These calculated values have been blurred a little, so none is exact

Compound	Symmetry	System	Functional	Remark	Result
ZnO	P63mc	Mg_int in charge state +2, wurtzite	approximate r2SCAN	-	migration barrier (within the (0 0 1) plane) 0.64 eV
SnO2	P42/mnm	interstitial Zr diffusion, rutile, charge +4	approximate r2SCAN	-	diffusion barrier (along [0 0 1]) 1.28 eV
LiTaO3	-	S on the O site paired with a O vacancy in charge state +2, rhombohedral	approximate r2SCAN	The lowest form's or the saddle's largest moves, in the smaller cell and then in HSE06, add up to over 0.8 Å, so HSE06's value is less sure	migration barrier (within the (0 0 1) plane) 1.62 eV
HfO2	P21/c	migration of interstitial H, monoclinic, charge -1	approximate r2SCAN	The r2SCAN search in the smaller supercell gave a path whose top lies 0.5 eV above this path's highest saddle in that same cell	kinetic barrier to long-range diffusion (within the (1 0 0) plane) 1.44 eV
BN	-	interstitially diffusing As in the +5 charge state, zinc-blende	approximate HSE06	In r2SCAN a form with the displaced host atom further from the guest, or the host further rearranged, lies up to 1.0 eV below the lowest compact form	migration barrier (in all three dimensions) 6.98 eV
BeO	P63mc	mobile interstitial Ni in the +2 charge state, wurtzite, unpaired electrons: 2	approximate r2SCAN	-	energy barrier for diffusion (excluding formation) (within the (0 0 1) plane) 1.03 eV
3C-SiC	-	Zn interstitial [+2]	approximate HSE06	-	long-range migration barrier (in all three dimensions) 2.12 eV
Co	P63/mmc	Ta on Co moving with a neighbouring V_Co, hcp	approximate r2SCAN	-	kinetic barrier to long-range diffusion (in all three dimensions) 0.57 eV
Y3Al5O12	Ia-3d	interstitial titanium diffusion, garnet, charge +4	approximate r2SCAN	In r2SCAN a form with the displaced host atom further from the guest, or the host further rearranged, lies up to 0.2 eV below the lowest compact form	migration barrier (in all three dimensions) 1.4 eV
α-Al2O3	-	+4 state of C_i	approximate r2SCAN	r2SCAN's barrier changed by +0.65 eV from the smaller supercell to the larger, so it may not be converged in the cell's size	migration enthalpy (in all three dimensions) 4.37 eV
WSe2	-	C(i) in charge state 0, bulk 2H	approximate r2SCAN	-	long-range migration barrier (within the (0 0 1) plane) 1.84 eV
CaF2	-	C(i)(-2), fluorite-type, unpaired electrons: 2	approximate r2SCAN	In r2SCAN a form with the displaced host atom further from the guest, or the host further rearranged, lies up to 0.3 eV below the lowest compact form	long-range migration barrier (within the (1 1 1) plane) 1.04 eV
GaN	P63mc	migration of interstitial Sn, wurtzite, charge +2	approximate r2SCAN	-	activation energy for migration (within the (0 0 1) plane) 1.36 eV
zinc-blende ZnTe	-	Zr interstitial [+2], unpaired electrons: 2	approximate r2SCAN	The search reached its limit of time before it had tried every likely hop, so a lower path is likelier than usual; If the spin changes on the way, to 0 unpaired electrons, the barrier in r2SCAN could be as low as 1.25 eV	energy barrier for diffusion (excluding formation) (in all three dimensions) 1.94 eV
ZrO2	P21/c	Cl on interstitial sites in the +1 charge state, monoclinic	approximate HSE06	The r2SCAN search in 96 sites also met a path whose top is at only about 1.2 eV	long-range migration barrier (within the (1 0 0) plane) 1.76 eV
Si3N4	P63/m	interstitially diffusing Ga with charge +1, β-phase	approximate HSE06	-	migration energy (along [0 0 1]) 0.08 eV